Predictions of a model fitted to DFT.

When SbTi on amorphous HfO2 is calculated with ML-r2SCAN (remark: a learned potential made the glass; this method failed a lab check), the effective workfunction Φ_eff is 3.83 eV.
We ran ML-r2SCAN on CdAl on amorphous ZrO2 (remark: a learned potential made the glass; this method failed a lab check) and found that its effective workfunction Φ_eff is 3.65 eV.
When Sb3Hf on amorphous Al2O3 is calculated with ML-r2SCAN (remark: a learned potential made the glass; this method failed a lab check), the effective workfunction Φ_eff is 4.48 eV.
We ran ML-r2SCAN on largely disordered LuY deposited on a-HfSiO4 (remark: a learned potential made the glass; this method failed a lab check) and found that its effective workfunction Φ_eff is 3.61 eV.
When largely disordered BaZr deposited on a-ZrO2 is calculated with ML-r2SCAN (remark: a learned potential made the glass; this method failed a lab check), the effective workfunction Φ_eff is 3.51 eV.
We ran ML-r2SCAN on Mo3Cu deposited on a-ZrO2 (remark: a learned potential made the glass; this method failed a lab check) and found that its effective workfunction Φ_eff is 4.04 eV.
We ran ML-r2SCAN on largely disordered LaTc deposited on a-ZrO2, interfacial oxygen 4.5 nm⁻² (remark: a learned potential made the glass; this method failed a lab check) and found that its effective workfunction Φ_eff is 3.39 eV.
When crystalline PtW deposited on a-Al2O3 is calculated with ML-r2SCAN (remark: a learned potential made the glass; this method failed a lab check), the effective workfunction Φ_eff is 4.87 eV.